- amorphous Zr59Ti29Ga12 oxide: ML-r²SCAN (remark: a learned potential made the glass) static dielectric constant 23.5